# Estimates from a network trained on simulations for real and hypothetical materials

Q: What does ML-r2SCAN+rVV10 give for GePo2 (#43) (300 K)?
A: The 100 × κ_C/(κ_P + κ_C) is 24.

Q: What does ML-r2SCAN+rVV10 give for AgCdInS3 (Cm) (at 300 K)?
A: The 100 × κ_C/(κ_P + κ_C) is 9.

Q: What does ML-DFT (r2SCAN) give for PtMgH4 (#71) (300 K)?
A: The 100 × κ_C/(κ_P + κ_C) is 3.

Task: estimate the ML-DFT (r2SCAN) result for ScTiO5P (#62) (300 K).
Answer: 100 × κ_C/(κ_P + κ_C) 13

Task: estimate the ML-DFT (r2SCAN) result for MgGeB2O6 (#148) (300 K).
Answer: 100 × κ_C/(κ_P + κ_C) 2

Task: estimate the ML-DFT (r2SCAN) result for ZrAg2Te2S (#12) (300 K).
Answer: 100 × κ_C/(κ_P + κ_C) 12

Q: What does ML-DFT (r2SCAN) give for V2Be4Mg3Y2N10 (#14) (300 K)?
A: The 100 × κ_C/(κ_P + κ_C) is 12.

Task: estimate the ML-r2SCAN+rVV10 result for YRbS2 (#166) (300 K).
Answer: 100 × κ_C/(κ_P + κ_C) 2